Estimates from a network trained on simulations for known or invented materials (not calculations)

GaInCa2S5 (space group Cmc2_1, #36) by ML-HSE06 → estimated band gap 2.94 eV
ScCsTeO3Br4 (space group P1, #1) by ML-HSE06 → estimated band gap 3.65 eV
Ba2CaTi3O9 (space group P-43n) by ML-HSE06 → estimated band gap 3.41 eV
Al3FeNi8Bi4O24 (space group P-1) by ML-HSE06 → estimated band gap 1.34 eV